{"formula": "As14 Hg4 Si6 Zn3", "sg": "P-1, triclinic", "xc": "ML-HSEsol", "static dielectric constant": 15.2}
{"formula": "Ca1 Ga4 O7", "sg": "P2_1/m, monoclinic", "xc": "ML-r2SCAN+U and HSE06", "static dielectric constant": 9.4}
{"formula": "ordered Ti5Al4.5Ga1.5PtO21", "sg": "I4_1/amd, tetragonal", "xc": "ML-HSE06", "static dielectric constant": 19.4}
{"formula": "H4 La2 S1", "sg": "R-3m, rhombohedral", "xc": "ML-r2SCAN and r2SCAN+rVV10", "static dielectric constant": 15.3}
{"formula": "Tl4InCl5", "sg": "I4", "xc": "ML-r2SCAN and r2SCAN+rVV10", "static dielectric constant": 20.9}
{"formula": "F4 Sr1 Zn1", "sg": "Cmc2_1, orthorhombic", "xc": "ML-r2SCAN", "static dielectric constant": 11.8}
{"formula": "Ba4 F14 Ni1 S2 Ti2", "sg": "Cm, monoclinic", "xc": "ML-HSE06", "static dielectric constant": 12.8}
{"formula": "YScO3", "sg": "Fmm2", "xc": "ML-r2SCAN", "static dielectric constant": 15.7}
{"formula": "ZnGa2Te4", "sg": "I-4", "xc": "ML-r2SCAN and r2SCAN+rVV10", "static dielectric constant": 11.5}
{"formula": "Al2GeTe", "sg": "I-42d", "xc": "ML-r2SCAN and r2SCAN+rVV10", "static dielectric constant": 12.3}
{"formula": "Ba3 O5 Si1", "sg": "P4/ncc, tetragonal", "xc": "ML-r2SCAN", "static dielectric constant": 18.7}
{"formula": "Cs2 K1 Li3 Te6 Zn3", "sg": "I-4m2, tetragonal", "xc": "ML-r2SCAN+rVV10", "static dielectric constant": 10.1}
{"formula": "La2 O7 Si2", "sg": "P2_1/m, monoclinic", "xc": "ML-r2SCANh", "static dielectric constant": 13.4}
{"formula": "Ce1 K2 Se3", "sg": "C2/m, monoclinic", "xc": "ML-r2SCAN and r2SCAN+rVV10", "static dielectric constant": 12.3}
{"formula": "Dy1 O3 Y1", "sg": "Pnma, orthorhombic", "xc": "ML-r2SCAN", "static dielectric constant": 32.0}
{"formula": "Hf6 O13 Pb1", "sg": "P2_1/m, monoclinic", "xc": "ML-r2SCAN and HSE06", "static dielectric constant": 26.9}
{"formula": "C2 Li1 Lu1 O6", "sg": "C2/c, monoclinic", "xc": "ML-r2SCAN", "static dielectric constant": 8.0}
{"formula": "Al4 Mn3 O12 Tb1", "sg": "Im-3, cubic", "xc": "ML-r2SCAN+U and PBEsol+U", "static dielectric constant": 18.9}
{"formula": "La1 O4 Ta1", "sg": "C2/c, monoclinic", "xc": "ML-r2SCAN and HSE06", "static dielectric constant": 22.0}
{"formula": "NaCa2GaSbO8", "sg": "P-1", "xc": "ML-r2SCAN", "static dielectric constant": 10.4}
{"formula": "B6 Ca1 O12 Sr2", "sg": "R-3c, rhombohedral", "xc": "ML-r2SCAN", "static dielectric constant": 6.6}
{"formula": "Al16 O27 Sr1 Ta1", "sg": "Pbcn, orthorhombic", "xc": "ML-r2SCANh", "static dielectric constant": 11.9}
{"formula": "Hf7 O16 Pb1", "sg": "P1, triclinic", "xc": "ML-r2SCAN", "static dielectric constant": 21.7}
{"formula": "Fe2 Mg1 Mn1 O6", "sg": "R3, rhombohedral", "xc": "ML-r2SCAN+U and HSE06", "static dielectric constant": 16.2}